The following values are all machine-learning estimates of the named functional's results, rather than calculations or measurements. Some random noise has been added.

This section concerns C on Ge's site next to O on Ge's site in diamond-cubic Ge (Fd-3m), whose Eb (positive means attraction) for neutral defects in surrogate HSE is about 0.30 eV.
Our surrogate HSE estimate of the interstitial trapping energy for the defect in diamond-cubic Ge (Fd-3m) made by adding one oxygen atom in an interstitial position to a dopant-vacancy complex of composition BeV (remark: all defects neutral) is 2.3 eV.
For a system consisting of a tungsten–zirconium defect pair (W_i–Zr_Ge) in α-Ge, the surrogate HSE pairing energy for neutral pair from neutral constituents (> 0 is attractive) is 2.1 eV.
For a system consisting of the dopant-decorated vacancy C4V in diamond cubic silicon, the surrogate HSE total binding energy (neutral cluster relative to all its separate neutral parts, positive if bound) is 2.2 eV.
Surrogate HSE predicts the stepwise interstitial binding energy for a vacancy whose nearest neighbours include one Bi in diamond-cubic germanium (Fd-3m) after capturing the molybdenum interstitial (remark: all defects neutral) to be 2.5 eV.
What does surrogate HSE give for the Eb for neutral pair from neutral constituents (> 0 is attractive) of substitutional H on the Ge site complexed with substitutional Ba on the Si site in zinc-blende Si0.5Ge0.5 (chemically ordered alloy)? 2.7 eV.
